Task: estimate the ML-r2SCAN with HSE06's shift result for amorphous Si53Al40Ge7 oxide (remark: a learned potential made the glass; this method failed a lab check).
Answer: predicted Tauc gap energy ET 5.68 eV

Q: What does ML-r2SCAN with HSE06 band edges give for a ScIr contact to AlAs(001) (remark: this method failed a lab check)?
A: The n-type SBH is 0.75 eV.

Task: estimate the ML-r²SCAN result for tetragonal Ti2Zn3Ga6Ag3 (103) (P4/mmm, tetragonal).
Answer: surface energy 0.96 J m⁻²

Q: What does ML-r2SCAN and r2SCAN+rVV10 give for triclinic Tl6IrPtF14 (P1, triclinic)?
A: The high-frequency dielectric constant is 3.69.

Q: What does ML-r2SCAN with HSE06 band edges give for the Cl(O) defect in tetragonal LuTaO4 (I4_1/a, tetragonal) (remark: further charges may be stable)?
A: The E(+/0) - E_VBM is 4.54 eV.

Q: What does ML-r²SCAN give for the (01-12) surface of Ag6Pt7 (R-3m)?
A: The surface energy is 1.37 J m⁻².

Task: estimate the ML-r²SCAN result for an amorphous SiO2/HfO2 gate stack with 50% Yb–50% Sr oxide dipole layer (remark: a learned potential made the glass; this method failed a lab check; the HfO2 is largely crystalline).
Answer: threshold voltage shift -0.776 V

Task: estimate the ML-DD-r2SCANH with spin-orbit coupling result for monoclinic MgSr(NH2)2F2 (P2_1, monoclinic).
Answer: predicted Eg 7.39 eV